At the ML-r2SCAN meta-GGA level, the Sc₃CoC₄/InAlAs₂ (001) interface shows an interface energy of -0.17 J/m².

At the ML-r2SCAN meta-GGA level, IrO2 on GaSb(110) shows an interface energy of -2.37 J/m².

According to ML-r2SCAN meta-GGA, the YIn₃/Si (110) interface has an interface energy of 0.71 J/m².

According to ML-r2SCAN meta-GGA, the Sc₂Pt/diamond (001) interface has an interface energy of 2.98 J/m².

At the ML-r2SCAN meta-GGA level, the Ti₅Te₄/BP (001) interface shows an interface energy of 0.81 J/m².

According to ML-r2SCAN meta-GGA, the YSi/ZnS (110) interface has an interface energy of -1.32 J/m².

At the ML-r2SCAN meta-GGA level, the Ti/AlGaAs₂ (110) interface shows an interface energy of -0.68 J/m².

According to ML-r2SCAN meta-GGA, the Na/ZnS (110) interface has an interface energy of -2.26 J/m².